Estimates, from a fitted model

For each compound: ML-estimated band gap E_g [electronvolts]; ML-estimated polycrystalline bulk modulus [GPa]; ML-estimated hardness [GPa]; ML-estimated enthalpy of formation from the elements [eV/atom]
Nd10OS14 2.68 83 3.8 -2.49
cubic BiCl6Rb3 (Fm-3m) 3.40 14.2 0.53 -1.74
Br2Li8O10Zn 4.77 53 3.2 -1.47
Fe0.8Mg0.2TeO4 2.36 113 7.7 -1.49
KYTe2O5.76S0.24 3.81 41.2 3.5 -2.07
Ge4O21Se6V2 3.06 38.7 4.5 -1.43
PbMg0.18Nb0.82O3 3.53 96 5.0 -2.29
In4MgSe7 1.78 37.6 2.0 -0.77
Ba2CrNdS5 1.51 58 3.0 -1.97
Mg2MoO7Se 4.56 50.0 4.9 -2.15
Cl4F2HfRb2 6.02 18.6 1.1 -2.74
Ca2.7Sr0.3Cu2Cl2O4 1.42 76 3.8 -2.28
AgGa0.93In0.07Se2 1.73 52 2.0 -0.51
NaTeCl2.15Br0.85 2.28 15.4 0.68 -1.10
As0.03P0.97 0.49 24.2 3.7 -0.02
Zr0.99Ge0.01PbS3 1.50 39.0 1.6 -1.28
KO4VZn 3.43 37.5 3.5 -2.28
CaV0.02P0.98O 1.78 66 6.1 -2.23
Rb0.25K0.75Bi3Se5 0.55 31.7 0.8 -0.51
Eu2GeO4 2.32 85 5.9 -2.87
GeI6Rb2 1.27 12.1 0.72 -0.92
Cl3O6Pr3Te 3.58 90 3.2 -2.84
Ba2MnO4 1.39 89 5.5 -2.68
As3TaZn2 0.84 59 4.9 -0.34